Estimates, from a fitted model

ML-estimated fundamental band gap [eV]:
P₂Sn 0.88
Ba₂Cu₃RbSe₅ 0.67
Ba2NiSeO6 3.24
As₂CdLa₄S₁₀ 2.22
Sr0.4Ba0.6PbO3 1.68
Ga₁.₇Sb₀.₃Se₀.₃ 0.78
Ag2ZnGe2S6 2.50
Na0.9Li0.1Ge2N3 3.47
ClInSe 2.71
IOP 2.88
In₃LuO₆ 3.29
Cs₃I₆Pr 3.85
Ba3Se4O11 (P1) 4.59
Al₀.₃₈In₀.₆₂As 1.27
Mg₁.₈₄Zn₀.₁₆Ge (Fm3̄m) 0.72
AlAs₀.₄₃Sb₀.₅₇ 1.66